# Properties predicted by machine learning

AgPtSc [P31m, No. 157] by ML-DFT (r2SCAN) (remark: without LO-TO splitting) -> highest phonon wavenumber at q = 0 (without LO–TO splitting) 238 cm-1
Pt3PdBiAl6 [P-3m1, No. 164] by ML-DFT (r2SCAN) -> bulk resistivity at room temperature 13 micro-ohm cm
Cu3Rb3P2 [R-3m, No. 166] by ML-r2SCAN+rVV10 -> CBM effective mass 0.4 m_0
AcTiTaO6 [C2] by ML-DFT (r2SCAN) -> CBM effective mass 7 m_0
monolayer BiOCl on Hf(0001) by ML-r2SCAN+rVV10 -> unrelaxed separation energy per unit area 3.9 J m-2
RuNiLiNa3O6 [C2, No. 5] by ML-DFT (r2SCAN) (remark: without LO-TO splitting) -> highest phonon wavenumber at q = 0 (without LO–TO splitting) 652 cm-1
Mg5SSe4 [P2/c], (121) surface by ML-r2SCAN+rVV10 -> specific surface energy 0.5 J m-2
Ag8Al4La3Ba3 [C2/m, No. 12] by ML-DFT (r2SCAN) -> plasma energy ħω_p 2.4 eV
PtIrMo6 [Pm-3, No. 200], (211) facet by ML-DFT (r2SCAN) -> E_vac − EF 4.4 eV
In0.3125Al0.1875Ga0.5Sb/Cd0.8125Mg0.1875Se on GaSb(110) by ML-HSE06 with spin–orbit coupling (remark: this method failed a lab check) -> Ev(In0.3125Al0.1875Ga0.5Sb) - Ev(Cd0.8125Mg0.1875Se) 1.7 eV
Sr4Be3SeO4F12 [P-4, No. 81] by ML-r2SCAN+rVV10 -> K0 70 GPa
ScBiTe3 [P2/m, No. 10], neutral Te vacancy, tellurium-rich environment by ML-r2SCAN+rVV10 -> defect formation energy 1.8 eV